PdTa on top of a-SiO2 by ML-r2SCAN meta-GGA (remark: a learned potential made the glass; this method failed a lab check) -> effective work function 4.33 eV
crystalline IrRu on amorphous HfO2 by ML-r2SCAN meta-GGA (remark: a learned potential made the glass; this method failed a lab check) -> effective work function 4.79 eV
BiSc on top of a-HfO2 by ML-r2SCAN meta-GGA (remark: a learned potential made the glass; this method failed a lab check) -> effective work function 3.40 eV
Ta3Ti on top of a-SiO2 by ML-r2SCAN meta-GGA (remark: a learned potential made the glass; this method failed a lab check) -> effective work function 3.92 eV
Sr on top of a-HfSiO4 by ML-r2SCAN meta-GGA (remark: a learned potential made the glass; this method failed a lab check) -> effective work function 3.63 eV
Al3Tl on amorphous HfO2 by ML-r2SCAN meta-GGA (remark: a learned potential made the glass; this method failed a lab check) -> effective work function 3.47 eV
NiBa on amorphous HfO2 with 7 O/nm² between them by ML-r2SCAN meta-GGA (remark: a learned potential made the glass; this method failed a lab check) -> effective work function 3.50 eV
crystalline Nb3TaN4 on top of a-HfO2 by ML-r2SCAN meta-GGA (remark: a learned potential made the glass; this method failed a lab check) -> effective work function 3.96 eV
crystalline TaZrC2 on top of a-Al2O3 by ML-r2SCAN meta-GGA (remark: a learned potential made the glass; this method failed a lab check) -> effective work function 3.80 eV
crystalline NbCd on top of a-Al2O3 by ML-r2SCAN meta-GGA (remark: a learned potential made the glass; this method failed a lab check) -> effective work function 3.95 eV
Ni3Zr on top of a-HfSiO4, interfacial oxygen 2 nm⁻² by ML-r2SCAN meta-GGA (remark: a learned potential made the glass; this method failed a lab check) -> effective work function 4.37 eV
Hf3Sb on top of a-HfSiO4 by ML-r2SCAN meta-GGA (remark: a learned potential made the glass; this method failed a lab check) -> effective work function 3.92 eV
crystalline HfRe on top of a-SiO2 by ML-r2SCAN meta-GGA (remark: a learned potential made the glass; this method failed a lab check) -> effective work function 3.76 eV
La3Rh on top of a-Al2O3 by ML-r2SCAN meta-GGA (remark: a learned potential made the glass; this method failed a lab check) -> effective work function 3.37 eV
Zr3Sc on top of a-HfO2 by ML-r2SCAN meta-GGA (remark: a learned potential made the glass; this method failed a lab check) -> effective work function 3.44 eV
largely disordered BaRu on top of a-ZrO2 by ML-r2SCAN meta-GGA (remark: a learned potential made the glass; this method failed a lab check) -> effective work function 3.46 eV
Hf3Cu on top of a-Al2O3 by ML-r2SCAN meta-GGA (remark: a learned potential made the glass; this method failed a lab check) -> effective work function 3.70 eV
Ru3Mo on top of a-HfO2, interfacial oxygen 2 nm⁻² by ML-r2SCAN meta-GGA (remark: a learned potential made the glass; this method failed a lab check) -> effective work function 4.45 eV
Cu3Ir on top of a-ZrO2, interfacial oxygen 4.5 nm⁻² by ML-r2SCAN meta-GGA (remark: a learned potential made the glass; this method failed a lab check) -> effective work function 5.17 eV
crystalline W3Ti on top of a-Al2O3, interfacial oxygen 2 nm⁻² by ML-r2SCAN meta-GGA (remark: a learned potential made the glass; this method failed a lab check) -> effective work function 4.19 eV
crystalline Zr3TaN4 on top of a-HfO2, interfacial oxygen 4.5 nm⁻² by ML-r2SCAN meta-GGA (remark: a learned potential made the glass; this method failed a lab check) -> effective work function 4.14 eV
crystalline Ta3Zn on top of a-HfO2 by ML-r2SCAN meta-GGA (remark: a learned potential made the glass; this method failed a lab check) -> effective work function 3.75 eV
crystalline Hf3NbN4 on amorphous HfSiO4 by ML-r2SCAN meta-GGA (remark: a learned potential made the glass; this method failed a lab check) -> effective work function 4.86 eV
Fe3Ca on amorphous Al2O3 with 7 O/nm² between them by ML-r2SCAN meta-GGA (remark: a learned potential made the glass; this method failed a lab check) -> effective work function 3.58 eV